Values estimated by a neural network for real and hypothetical materials (not simulated directly)

CaSr2O3 [Cc] by ML-r2SCAN meta-GGA → electron effective mass 0.5 m0
ScNb/HfO2 gate stack, interfacial oxygen 4.5 nm⁻² by ML-r2SCAN meta-GGA (remark: a learned potential made the glass) → unrelaxed interfacial separation energy per unit area 3.8 J/m²
C8H6BCl2N [P-1] by ML-r²SCAN+rVV10 → bulk modulus B 12 GPa
GaSc7N8 [Cm], Si on Ga's site by ML-r²SCAN with HSE06 band edges (remark: further charges may be stable) → trap level E_t − E_v (+/0) 1.6 eV
SrHfO3–BaxPb1−xSnO3 (x = 0.5) heterointerface, pseudomorphic on SrHf0.25Ti0.75O3(001) by an ML model of a dielectric-dependent hybrid+SOC (remark: this method failed a lab check) → valence-band edge of SrHfO3 above that of Ba0.5Pb0.5SnO3 -0.5 eV
Td-WTe2–1L-ZrSe3 interface by ML-r²SCAN+rVV10 → unrelaxed separation energy per unit area 0.3 J/m²
two-layer NiSb2Te4 by ML-r²SCAN+rVV10 (remark: this method failed a lab check) → work of adhesion (W_ad) 0.37 J/m²
amorphous Sb20Ag12Se68 by ML-r²SCAN with HSE06's shift (remark: a learned potential made the glass; this method failed a lab check) → predicted optical gap E_opt from Tauc extrapolation 1.0 eV
Nb2O5(100) with a TiN(001) overlayer by ML-r²SCAN+rVV10 with HSE06 band edges → Schottky barrier to the conduction band 0.4 eV
CdIn5SiBi3S15 [P21/c] by ML-r2SCAN meta-GGA → direction-averaged phonon thermal conductivity of the isotopically pure crystal at room temperature from the Boltzmann transport equation with r2SCAN 0.7 W/(m·K)
Cs3CaCe3S8 [R-3m] by ML-r²SCAN+rVV10 → predicted band gap E_g 0.0 eV
non-crystalline Zr20.7Hf10.7Te2O66.7 by ML-r²SCAN+rVV10 (remark: a learned potential made the glass) → formation energy E_f -3.5 eV per atom
YB12(110) contact on Mg2SiO4(100) by ML-r²SCAN+rVV10 with HSE06 band edges (remark: this method failed a lab check) → Schottky barrier to the conduction band 2.5 eV
Mg2TeSe(02-21) surface [R3m] by ML-r²SCAN+rVV10 → ionisation energy 5.8 eV
ZnCd3Se4 [Pmn21], Se on Zn's site, in the growth that favours it most by ML-r²SCAN+rVV10 with HSE06 band edges (remark: further charges may be stable) → formation energy (E_F = E_g/2) 1.5 eV
BeO(10−10) with an Ag(001) overlayer by ML-r²SCAN+rVV10 with HSE06 band edges → Schottky barrier to the conduction band 5.1 eV